Source of all values: a machine-learned model estimating the named method's output, not calculations or measurements. Some random noise has been added.

For the defect-pair binding energy of Co at a site normally held by La immediately neighbouring the Co interstitial in LaAlO3 (remark: all defects neutral), ML-estimated HSE06 yields 2.3 eV.
Note on one Na atom in an interstitial position trapped by a vacant site bordered by four C in substitutional positions in Ge (remark: all defects neutral): interstitial trapping energy with ML-estimated HSE06 is about 3.95 eV.
What does ML-estimated HSE06 give for the binding energy (energy released when two neutral defects form a neutral pair) of Sn occupying one Si site and the Li_Si substitutional defect on neighbouring sites in silicon? 0.9 eV.
Result for a single F atom replacing O and the C_O substitutional defect in adjacent positions in the SnO (P4/nmm) lattice, ML-estimated HSE06 level, neutral-state binding energy: 1.28 eV.
The ML-estimated r2SCAN interfacial segregation energy for interstitial F at the buried interface of LaNi3-covered Si(111) (remark: an idealized interface) is about -1.9 eV.
The short answer is that the ML-estimated HSE06 pair dissociation energy (energy needed to split the neutral pair into isolated neutral defects) for C on the O sublattice as a nearest neighbour of a single Ga atom replacing Y in Y2O3 (Ia-3) is 1.3 eV.
System: one C atom in an interstitial position at the boundary between Si(001) and a film of amorphous HfSiO4 (remark: an idealized interface; a learned potential made the glass); functional: ML-estimated r2SCAN; segregation energy (minimum dopant energy over interface sites minus its energy within the semiconductor): about -1.3 eV.
Evaluating the binding energy (drop in energy from two distant neutral defects to one neutral pair) for a complex of a single O atom replacing P and vanadium at an interstitial site at nearest-neighbour separation in InP (F-43m) with ML-estimated HSE06 gives 1.0 eV.
With ML-estimated r2SCAN, the bulk-to-interface transfer energy (dopant energy at the best interface site minus that in the semiconductor) for substitutional As on the Si site at the V3Si/SiGe(001) interface (remark: an idealized interface) is -0.72 eV.
For the Be_Si substitutional defect sitting between the Be (hcp) film and the SiGe(001) surface (remark: an idealized interface), the interface segregation energy (lowest-energy interface site minus semiconductor bulk site) at the ML-estimated r2SCAN level of theory is about -1.2 eV.
Modelling the first-neighbour pair formed by a single Ge vacancy and Cr at a site normally held by Si in SiGe (F-43m) with ML-estimated HSE06, one finds that the binding energy (cost of moving the two defects far apart, all species neutral) is about 1.8 eV.
